Neural-network predictions for known or invented materials (not first-principles results):

Zn<sub>2</sub>MgCo<sub>6</sub> [Immm, #71] by ML-DFT (r2SCAN) → estimated band gap E<sub>g</sub> 0.0 eV
AlAg<sub>2</sub>Br<sub>5</sub> [C2/c, #15] by ML-r2SCAN+rVV10 → estimated band gap E<sub>g</sub> 2.5 eV